1. RaMnO3 (R-3): ML-r²SCAN+U effective mass of electrons 4.8 m₀
2. RuOClF (Imm2): ML-r²SCAN+rVV10 effective mass of electrons 0.56 m₀
3. CoSb3(PO4)6 (P1): ML-r²SCAN+U effective mass of electrons 29 m₀
4. PbNd3MgSb3O14 (P-1): ML-r2SCAN effective mass of electrons 0.74 m₀
5. rubidium potassium silver hydride (Rb3KAg2H6) (P-1): ML-r2SCAN effective mass of electrons 0.70 m₀
6. KMoHSe3O5 (P-1): ML-r2SCAN effective mass of electrons 2.63 m₀
7. sodium magnesium chloride (Na2Mg2Cl7) (C2/m): ML-r²SCAN+U+rVV10 effective mass of electrons 7.3 m₀
8. C24H36N2O4S2 (P-1): ML-r²SCAN+rVV10 effective mass of electrons 6.8 m₀
9. Ga2Fe2GeO8 (C2/m): ML-r2SCAN effective mass of electrons 10.9 m₀
10. Ba2YNbO6 (Fm-3m): ML-r2SCAN effective mass of electrons 0.75 m₀
11. sodium lanthanum zirconium oxide (NaLaZr2O6) (Imm2): ML-r2SCAN effective mass of electrons 0.95 m₀
12. Cs2ScGaCu2F12 (P-1): ML-r2SCAN effective mass of electrons 21.0 m₀
13. iron gallium telluride (FeGa2Te4) (I-42m): ML-r2SCAN effective mass of electrons 0.48 m₀
14. CaCd3GeN4 (P-1): ML-r2SCAN effective mass of electrons 0.157 m₀
15. C10H8BiCl3N2 (P-1): ML-r²SCAN+rVV10 effective mass of electrons 4.4 m₀
16. C14H17ClTa2 (P-1): ML-r²SCAN+rVV10 effective mass of electrons 9.2 m₀